Within ML-r²SCAN, Ta6Ru7 (space group R-3m, no. 166) is found to have a volume of 15.8 Å³ per atom.